# Predictions of a model fitted to DFT for materials that may not exist (not calculations)

Compound	Symmetry	Case	Functional	Remark	Result
Si0.9375Ge0.0625/Ge on Ge(110)	-	-	ML-HSE06 + spin-orbit coupling	this method failed a lab check	hole barrier from the first layer into the second -0.53 eV
Ba3 Ge1 O1	Pnma	La_Ba	an ML model of the study of a defect (r2SCAN+rVV10, against HSE06's band edges)	further charges may be stable	defect's formation energy in mid-gap, under the growth that favours it -0.04 eV
P63/mmc WS2(0001)/Fm-3m Cs2SnCl6(111)	-	-	ML-r2SCAN+rVV10 with HSE06 band edges	-	valence offset (film less substrate) 2.53 eV
glassy (ZrO2)0.656(TiO2)0.251(Y2O3)0.093	-	-	ML-r2SCAN+rVV10	a learned potential made the glass	Young's modulus 133 GPa
F6 Mg2 Sr1	P-31m	at 300 K	ML-r2SCAN+U	-	isotopically pure lattice thermal conductivity 5.7 W/(m K)
monolayer SnSe on Co(10-10)	-	-	ML-r2SCAN+rVV10	-	unrelaxed work of separation 2.59 J/m²
F-43m CdTe(110)/Pm-3m LaSn3(110) junction	-	-	ML-r2SCAN+rVV10	this method failed a lab check	work of separation 0.90 J/m²
CsZr2Se2S2	Pmna	(120) surface	ML-r²SCAN	-	work function 3.58 eV
Br6 Cu2 Rb2 Te1	C2/m	-	ML-r2SCAN+rVV10	-	hole mass 3.18 m_e
monolayer SnSe2 on Cu(111)	-	-	ML-r2SCAN+rVV10 with HSE06 band edges	this method failed a lab check	electron barrier 0.02 eV
Ba1 Nb4 O11(10-12) surface	P6322	-	ML-r²SCAN	-	surface energy 0.91 J/m2
Sb1 Se4 Sn2	Fdd2	-	ML-r2SCAN+rVV10	-	shear modulus 15.4 GPa
Re(0001) deposited on SrO-terminated SrTiO3(001)	-	-	ML-r2SCAN+rVV10 with HSE06 band edges	-	electron barrier 0.64 eV
glassy (ZnO)0.417(SnO2)0.393(In2O3)0.19	-	-	ML-r2SCAN+rVV10	a learned potential made the glass	density 6.47 g/cm³
Al3 Gd2 Ge1	Pmm2	-	ML-r²SCAN	-	shear modulus 59 GPa
glassy Si0.71Al0.19La0.1O0.947N0.605	-	-	ML-HSE	a learned potential made the glass	estimated gap with tail states 4.38 eV
glassy Si0.85Ge0.15O1.455N0.364	-	-	ML-r2SCAN+rVV10	a learned potential made the glass	density 2.68 g/cm³
glassy 52SiO2-35HfO2-13ZrO2 (mol%)	-	-	ML-r2SCAN with HSE06's shift	a learned potential made the glass; this method failed a lab check	estimated Tauc gap 5.79 eV
RbNaMgBr2Cl2	P21/c	Cl migration by the vacancy mechanism, charge: -1, path: the easiest	ML-r2SCAN on a learned potential's paths	-	migration barrier 0.36 eV
amorphous Si35Al34B31 oxide	-	-	ML-r²SCAN	a learned potential made the glass	static dielectric constant 4.74
magnesium gallate	Imma	H_O	ML-r2SCAN with HSE06 band edges	further charges may be stable	transition level above valence band (+1/0) 4.21 eV
Zn2Ga9O13	P-1	-	ML-r2SCAN+U	-	estimated band gap 0.92 eV
Si6S5	P1	-	ML-HSE	-	estimated band gap 1.52 eV
Al1 Bi1 In2 S4 Se4 Sr2	P-1	at 300 K	ML-r²SCAN	-	isotopically pure lattice thermal conductivity 0.78 W/(m K)